ML estimates

We ran ML-r²SCAN on ScTiGa2 (P4/mmm) and found that its elastic shear modulus is 60 GPa.
We ran ML-PBEsol on Zr7Ga5Fe7Ir4Rh15 (No. 164) and found that its elastic shear modulus is 80 GPa.
When C8H13CdBr2N5O4 (No. 2) is calculated with ML-r2SCAN+rVV10, the elastic shear modulus is 6.8 GPa.
When Ca8Ta7SbO24(O2)4 (No. 1) is calculated with ML-r²SCAN, the elastic shear modulus is 50 GPa.
When Ag3PS3 (No. 15) is calculated with ML-r²SCAN, the elastic shear modulus is 10.5 GPa.
When Rh2TlAs2 (R3m) is calculated with ML-r²SCAN, the elastic shear modulus is 19.6 GPa.
We ran ML-r²SCAN on TiV6Ge (Pm-3) and found that its elastic shear modulus is 68 GPa.
When Hf3Ti4Fe2N4 (No. 89) is calculated with ML-r²SCAN, the elastic shear modulus is 132 GPa.
We ran ML-r²SCAN on Mn3As2 (No. 36) and found that its elastic shear modulus is 36.3 GPa.
We ran ML-r²SCAN on Sc3IrAu2Zn3 (No. 189) and found that its elastic shear modulus is 31.5 GPa.
We ran ML-r²SCAN on La2Y2In2Pd4O7 (No. 139) and found that its elastic shear modulus is 43.9 GPa.
When ScCu2Zn5 (No. 71) is calculated with ML-r²SCAN, the elastic shear modulus is 34.5 GPa.
When Zr7ScZn2Ga8Au (No. 2) is calculated with ML-r²SCAN, the elastic shear modulus is 74 GPa.
We ran ML-r²SCAN on Sr12YIn6Ni2Ag6 (F-43m) and found that its elastic shear modulus is 16.6 GPa.
When TiHf2N (P63cm) is calculated with ML-r²SCAN, the elastic shear modulus is 88 GPa.
When Al2WO6 (No. 150) is calculated with ML-r2SCAN+U, the elastic shear modulus is 126 GPa.
When GeNi3Al2 (No. 191) is calculated with ML-r²SCAN, the elastic shear modulus is 85 GPa.
We ran ML-r²SCAN on Nb2AlInP2 (No. 62) and found that its elastic shear modulus is 70 GPa.
We ran ML-r²SCAN on ScLa3Pt4Sn4 (P-43m) and found that its elastic shear modulus is 32.9 GPa.
When Tb2YOs3Ir3B6 (No. 22) is calculated with ML-r²SCAN, the elastic shear modulus is 89 GPa.
We ran ML-r²SCAN on Y3ZnSn3 (No. 12) and found that its elastic shear modulus is 38.2 GPa.
When HfWO5 (P4/nmm) is calculated with ML-r²SCAN, the elastic shear modulus is 39.7 GPa.
When Pd2AuGa3 (No. 25) is calculated with ML-r²SCAN, the elastic shear modulus is 35.5 GPa.
We ran ML-r2SCAN+rVV10 on Cu3Sn2O5 (No. 1) and found that its elastic shear modulus is 31.8 GPa.
We ran ML-r2SCAN+rVV10 on Li2HgSnTe4 (I-42m) and found that its elastic shear modulus is 11.1 GPa.
We ran ML-r2SCAN+U on Mo2OCl8 (C2/m) and found that its elastic shear modulus is 5.9 GPa.
We ran ML-r2SCAN+rVV10 on Zn3TeO6 (No. 1) and found that its elastic shear modulus is 53 GPa.
When RbInSiO4 (No. 148) is calculated with ML-r²SCAN, the elastic shear modulus is 19.4 GPa.
We ran ML-r²SCAN on BaTiMoN4 (No. 11) and found that its elastic shear modulus is 22.3 GPa.
We ran ML-r²SCAN on Ta8C5 (No. 186) and found that its elastic shear modulus is 144 GPa.
When GaNiF6 (No. 163) is calculated with ML-r2SCAN+U, the elastic shear modulus is 47.4 GPa.
We ran ML-r2SCAN+rVV10 on Ba3HgS4 (No. 65) and found that its elastic shear modulus is 18.9 GPa.